Within ML-DFT (r2SCAN), the (31-1) surface of tin(II) oxide (SnO) in No. 15 is found to have a specific surface energy of 0.3 J/m².

Within ML-r²SCAN+rVV10 with HSE06 band edges, Fe(110) on Ga2O3(0001) (corundum structure) is found to have a Schottky barrier Φn of 1.4 eV.

The F vacancy (V_F) in lithium hexafluoroniobate (LiNbF6) in No. 148 was studied in ML-DD-RSH-CAM (remark: further charges may be stable), where its (-/0) acceptor level above the valence band equals 9.3 eV.

Within ML-r²SCAN+rVV10, the (110) AgZnSiTe3 surface in No. 14 is found to have an ionization potential of 5.3 eV.

Within ML-DFT (r2SCAN), Hf7MnAl47Ni6Mo7 in No. 1 is found to have a shear elastic modulus of 94 GPa.

Sr3Hf9Nb2Zn10 in No. 189 was studied in ML-DFT (r2SCAN), where its bulk resistivity at room temperature equals 112 micro-ohm cm.

Within ML-DFT-PBEsol, LaAgBi22Al8O48 in Pm is found to have a ΔEf of -1.7 eV per atom.

Within ML-r²SCAN+rVV10, a two-layer CrLiP2S6 slab (remark: this method failed a lab check) is found to have a work of separation W_sep of 0.24 J/m².

Within ML-r²SCAN+U+rVV10, YCuO3 in No. 62 is found to have a predicted bandgap energy of 0.6 eV.

a film of LaH2(110) (Fm-3m) on HfSiO4(100) (I41/amd) was studied in ML-r²SCAN+rVV10 with HSE06 band edges (remark: this method failed a lab check), where its Schottky barrier Φn equals 1.5 eV.

a-Ti0.6As0.4O2.2/Ga2AsP was studied in ML-r²SCAN with hybrid band edges (remark: a learned potential made the glass; this method failed a lab check), where its conduction band offset (insulator relative to the semiconductor) equals 0.6 eV.

Within ML-r²SCAN+rVV10, Pmmn Ag3Sn(001) on Pnma SrSnO3(010) (remark: this method failed a lab check) is found to have a W_sep of 1.2 J/m².

The (001) surface of LaIr2Ge2 in I4/mmm was studied in an ML model of the study of adsorption in HSE06 (starting from r²SCAN's structures), where its adsorption energy E_ads of CO calculated with the HSE06 hybrid functional equals -0.8 eV.

Within ML-r²SCAN+rVV10, Si0.76Zn0.24O1.76 glass (remark: a learned potential made the glass) is found to have an energy of formation of -2.7 eV per atom.

Sr3FeRhO6 in No. 1 was studied in ML-r²SCAN+U and HSE06, where its optical dielectric constant equals 4.4.

Within ML-r²SCAN+rVV10, As76Se24 glass (remark: a learned potential made the glass) is found to have an energy of formation of 0.1 eV per atom.

Within ML-r²SCAN+rVV10 with HSE06 band edges, I41/amd Mg2NF(001) on Fm-3m CaSe(100) is found to have a VBM of the film relative to the substrate of -0.2 eV.

GdSc15O24 in P1 was studied in ML-DFT (r2SCAN) (remark: without LO-TO splitting), where its maximum zone-center phonon frequency (no LO-TO splitting) equals 676 cm-1.

largely disordered Ba3Cu on amorphous HfO2 with 4.5 O/nm² between them was studied in ML-DFT (r2SCAN) (remark: a learned potential made the glass; this method failed a lab check), where its effective workfunction Φ_eff equals 3.3 eV.

AgCdInS3 in Cm was studied in ML-r²SCAN+rVV10, where its me* equals 0.14 m0.

RbK2Br3 in No. 164 was studied in ML-r²SCAN+rVV10, where its me* equals 0.4 m0.

Within ML-DFT (r2SCAN), Ni3Pd2Zn2 in No. 111 is found to have a ΔEf of -0.2 eV per atom.

Within ML-DFT (r2SCAN), Pd6Ti2Si in No. 225 is found to have a ΔEf of -0.6 eV per atom.

Pt3Sn(111)/β-NaFeO2-structured LiGaO2(100) was studied in ML-r²SCAN+rVV10 with HSE06 band edges, where its Schottky barrier Φn equals 2.3 eV.